Calculated results with some random noise added

approximate HSE predicts that a nitrogen–scandium defect pair (N_O–Sc_Hf) in m-hafnium dioxide has a pairing energy for neutral defects (isolated defects minus complex) of 1.64 eV.
approximate HSE predicts that a carbon–vacancy defect pair (C_Ga–Va_Ga) in wurtzite gallium(III) nitride (P63mc) has a pairing energy for C_Ga^{+} + Va_Ga^{-} ⇌ (C_Ga-Va_Ga)^{0} (isolated defects minus complex) of 2.04 eV.
approximate HSE gives a silicon–silicon defect pair (Si_Al–Si_Al) in corundum (aluminium oxide) a pairing energy for Si_Al^{+} + Si_Al^{+} ⇌ (Si_Al-Si_Al)^{2+} (isolated defects minus complex) of -0.62 eV.
approximate HSE predicts that an iron–sulfur defect pair (Fe_Ga–S_O) in β-gallia has a pairing energy for Fe_Ga^{0} + S_O^{2+} ⇌ (Fe_Ga-S_O)^{2+} (isolated defects minus complex) of 0.15 eV.
approximate HSE gives a nitrogen–sulfur defect pair (N_O–S_O) in alpha-quartz silicon dioxide (P3221) a pairing energy for N_O^{0} + S_O^{+} ⇌ (N_O-S_O)^{+} (isolated defects minus complex) of 1.73 eV.
approximate HSE predicts that a gallium–phosphorus defect pair (Ga_Si–P_Si) in 4H-carborundum has a pairing energy for Ga_Si^{-} + P_Si^{+} ⇌ (Ga_Si-P_Si)^{0} (isolated defects minus complex) of 0.9 eV.
approximate HSE gives a gallium–nitrogen defect pair (Ga_Al–N_i) in wurtzite aluminium nitride (P63mc) a pairing energy for Ga_Al^{0} + N_i^{2+} ⇌ (Ga_Al-N_i)^{2+} (isolated defects minus complex) of 0.02 eV.
approximate HSE predicts that a tantalum–hydrogen defect pair (Ta_Hf–H_i) in ordered Hf0.5Zr0.5O2 (Pc) (an ordered alloy) has a pairing energy for Ta_Hf^{0} + H_i^{-} ⇌ (Ta_Hf-H_i)^{-} (isolated defects minus complex) of 0.06 eV.
approximate HSE predicts that a tin–vacancy defect pair (Sn_Ga–Va_In) in indium gallium zinc oxide (P2/m) (an ordered alloy) (remark: Sn_Ga–v_In(-2) can rearrange into a lower defect; Sn_Ga–v_In can rearrange into a lower defect) has a pairing energy for Sn_Ga^{+} + Va_In^{3-} ⇌ (Sn_Ga-Va_In)^{2-} (isolated defects minus complex) of 1.07 eV.
approximate HSE predicts that an aluminum–antimony defect pair (Al_Ge–Sb_Ge) in alpha-germanium has a pairing energy for Al_Ge^{-} + Sb_Ge^{+} ⇌ (Al_Ge-Sb_Ge)^{0} (isolated defects minus complex) of 0.49 eV.
approximate HSE gives a gallium–fluorine defect pair (Ga_Zr–F_i) in baddeleyite (zirconium oxide) (remark: the host may rearrange around F_i(0); F_i can rearrange into a lower defect) a pairing energy for neutral defects (isolated defects minus complex) of 2.34 eV.
approximate HSE gives a vacancy–hydrogen defect pair (Va_Mg–H_i) in magnesia (Fm-3m) a pairing energy for Va_Mg^{2-} + H_i^{+} ⇌ (Va_Mg-H_i)^{-} (isolated defects minus complex) of 3.03 eV.
approximate HSE gives a tin–vacancy defect pair (Sn_Si–Va_Si) in diamond cubic elemental silicon a pairing energy for neutral defects (isolated defects minus complex) of 1.25 eV.
approximate HSE gives a nitrogen–vacancy defect pair (N_O–Va_In) in bixbyite indium sesquioxide (Ia-3) (remark: N_O(+5) may not be converged; v_In(+2) can rearrange into a lower defect; the host may rearrange around v_In(+2)) a pairing energy for Fermi level at the host's own trapped hole's level (isolated defects minus complex) of 3.85 eV.
approximate HSE gives an oxygen–oxygen defect pair (O_N–O_N) in hexagonal boron nitride (remark: the host may rearrange around O_N–O_N(-2)) a pairing energy for O_N^{-} + O_N^{-} ⇌ (O_N-O_N)^{2-} (isolated defects minus complex) of 2.62 eV.
approximate HSE gives a gallium–hydrogen defect pair (Ga_As–H_i) in zinc blende gallium(III) arsenide a pairing energy for Ga_As^{-} + H_i^{+} ⇌ (Ga_As-H_i)^{0} (isolated defects minus complex) of 1.88 eV.